ML-r2SCAN predicts that Nb2NiSi2 [C2/m] has a g(E$_F$) of 0.175 per eV per atom.
ML-r2SCAN predicts that Sc9Ga31Co7Rh15 [R-3m] has a g(E$_F$) of 0.378 per eV per atom.
ML-r2SCAN predicts that orthorhombic CaFeCoB$_6$ (calcium iron cobalt boride) [Imm2, no. 44] has a g(E$_F$) of 0.164 per eV per atom.
ML-r2SCAN gives orthorhombic Mg$_2$Zn intermetallic [Pnnm, no. 58] a g(E$_F$) of 0.334 per eV per atom.
ML-r2SCAN gives ThCrAs2 [P-3m1] a g(E$_F$) of 0.272 per eV per atom.
ML-r2SCAN gives monoclinic La$_8$TaAl$_2$Ni$_4$B$_{15}$ [C2/m, no. 12] a g(E$_F$) of 0.366 per eV per atom.
ML-r2SCAN predicts that tetragonal Zn$_{12}$In$_3$Ga$_2$Ag$_6$ intermetallic [P4/nmm, no. 129] has a g(E$_F$) of 0.280 per eV per atom.
ML-r2SCAN gives monoclinic ordered Y$_3$BiTe$_{0.5}$S$_{1.5}$ [C2/m, no. 12] a g(E$_F$) of 0.347 per eV per atom.
ML-r2SCAN predicts that hexagonal Ca$_6$Al$_3$Cu$_4$Pd$_3$O$_{19}$ [P6$_3$/mmc, no. 194] has a g(E$_F$) of 0.157 per eV per atom.
ML-r2SCAN predicts that monoclinic Fe$_2$Ag$_3$Ni$_4$ intermetallic [C2/m, no. 12] has a g(E$_F$) of 0.583 per eV per atom.
ML-r2SCAN predicts that cubic ScGaInZn intermetallic [F$\bar{4}$3m, no. 216] has a g(E$_F$) of 0.338 per eV per atom.
ML-r2SCAN predicts that orthorhombic K$_2$MnAs$_2$ (potassium manganese arsenide) [Ibam, no. 72] has a g(E$_F$) of 0.345 per eV per atom.
ML-r2SCAN predicts that Mo3AlB4 [P6/mmm] has a g(E$_F$) of 0.374 per eV per atom.
ML-r2SCAN gives tetragonal RuCu$_3$Mg$_4$ intermetallic [P4/mmm, no. 123] a g(E$_F$) of 0.347 per eV per atom.
ML-r2SCAN gives orthorhombic ScPtSb$_3$ (scandium platinum antimonide) [Pbcm, no. 57] a g(E$_F$) of 0.281 per eV per atom.
ML-r2SCAN predicts that orthorhombic Zr$_2$Pd$_2$O (zirconium palladium oxide) [Pbcn, no. 60] has a g(E$_F$) of 0.537 per eV per atom.